These calculated values have been blurred a little, so none is exact

According to approximate HSE06, W on Hf's site next to Zr on Hf's site in monoclinic HfO2 (remark: some electrons of W_Hf–Zr_Hf(-3) may be the host's own) has a transition level for -1/-3 relative to the VBM of 5.21 eV.